Properties predicted by machine learning for real and hypothetical materials:

With ML-r2SCAN meta-GGA, we obtain for BiMg$_{2}$O$_{2}$(AsO$_{4}$) in Cmc2$_{1}$ an electronic contribution to the dielectric constant from r2SCAN of 3.51.
With ML-r2SCAN+rVV10, we obtain for the Ti$_{2}$CCl$_{2}$–1L MoSSe (S side down) interface a work of adhesion W$_{adh}$ for rigid separation of 0.30 J m-2.
Calculations on LuCuSb2 in P4/nmm with ML-r2SCAN+rVV10 yield a shear elastic modulus of 30.6 GPa.
Calculations on a-Hf–Y–Ti–O (24.2 at.% Hf, 7.6 at.% Y, 2.8 at.% Ti and 65.4 at.% O) with ML-r2SCAN with HSE06's shift (remark: a learned potential made the glass; this method failed a lab check) yield a predicted optical band gap (Tauc) of 4.52 eV.